Neural-network predictions (not simulated directly).

When tetragonal Ni2Si7O12 (I4/mmm) is calculated with ML-r2SCAN, the incompressibility is 85 GPa. When orthorhombic LaGaTe6Pt (Pma2) is calculated with ML-r2SCAN, the incompressibility is 33.5 GPa.